ML-r2SCAN, quasi-harmonic to first order gives ScCd4Mo16C16 (space group Fm-3m) a mean linear thermal expansion coefficient at 300 K from r2SCAN of 7 10⁻⁶/K.